Surrogate-model predictions

compound & method & remark & work of separation [J/m²] \\
\hline
cubic CdS(110) covered by TiSi2(010) (Fddd) & ML-r2SCAN+rVV10 & this method failed a lab check: work of separation & 1.16 \\
tetragonal Cu2WS4(001) covered by CsCl-type TmTl(100) & ML-r2SCAN+rVV10 & this method failed a lab check: work of separation & 2.12 \\